Surrogate-model predictions:

ML-DD-RSH-CAM run on MgSn(BO3)2 (R-3, no. 148), Ge atom occupying a B lattice site (remark: further charges may be stable) finished: ε(+/0) − Ev = 5.83 eV